Every entry in this file is a machine-learned estimate of what the listed functional would return, not a calculated or measured result. Some random noise has been added.

Property: neutral-state binding energy; system: the nearest-neighbour configuration of the zirconium adatom and tellurium substituting for Se in single-layer WSe2; estimated hybrid DFT (HSE06) value: 0.09 eV.
For a F substitutional on S paired with an Au substitutional on W in 2H-tungsten disulfide, the binding energy (positive if they attract) (between neutral defects) at the estimated hybrid DFT (HSE06) level of theory is 2.10 eV.
For Scᵢ-As_Se in zinc-blende ZnSe (F4̄3m), estimated hybrid DFT (HSE06) gives the association energy (neutral defects, positive if bound) as about 3.09 eV.
When spinel-structured MgGa2O4 (001) coated with Ni (111), with fluorine at a coverage of 0.57 ML at the boundary (remark: not checked against measurements) is treated with estimated DFT (r2SCAN), the work of adhesion (energy per area to part the interface into relaxed surfaces, leaving the impurity where the energy is lower) is 0.1 J/m².
For a system consisting of a substitutional tellurium atom at the interface of a-La2O3 on Si (001) (remark: an idealized interface; a learned potential made the glass), the estimated DFT (r2SCAN) interface segregation energy (referenced to the dopant inside the semiconductor, negative if the best interface site attracts it) is -0.3 eV.
System: a single tungsten interstitial at the interface of Si (111) with an overlayer of PtGe (remark: an idealized interface); functional: estimated DFT (r2SCAN); interface segregation energy (lowest-energy interface site minus semiconductor bulk site): -1.9 eV.
The estimated hybrid DFT (HSE06) functional places the stepwise interstitial binding energy for the zinc interstitial added to a vacant site bordered by two In in substitutional positions in Si (elemental silicon) (remark: all defects neutral) at about 2.6 eV.
Here the interstitial trapping energy (energy before capture minus energy after, neutral charge states throughout) for the defect in silicon made by adding one fluorine atom in an interstitial position to a vacant site bordered by two In in substitutional positions is given by estimated hybrid DFT (HSE06) as 2.4 eV.
Within the estimated DFT (r2SCAN) approximation, the segregation energy per atom (most stable interface position minus a position inside the semiconductor) for substitutional tin on the Ge site at the interface that Ge (110) forms with NiSi2 (remark: an idealized interface) takes the value -0.1 eV.
Estimated hybrid DFT (HSE06) interstitial trapping energy for the defect in diamond cubic Si made by adding the Hf_i defect to a vacancy decorated with two Sb on adjacent substitutional sites (remark: all defects neutral): 2.8 eV.
Estimated r2SCAN+rVV10 predicts the work of separation for the Sn (100)-on-B-terminated aluminium diboride-structured ScB2 (11-21) interface carrying 1/2 ML of fluorine (remark: this method has passed no lab check, and failed one on pairs that react) to be about 0.7 J/m².
We consider the F-Mo pair (FO–MoZr) in monoclinic zirconia, for which the estimated hybrid DFT (HSE06) binding energy (neutral defects, positive = bound) is 3.5 eV.
The estimated DFT (r2SCAN) result for the segregation energy per dopant atom of a substitutional antimony atom at the La3Se4 (relaxed from COD 1537932)/Ge (001) interface (remark: an idealized interface) is -0.9 eV.
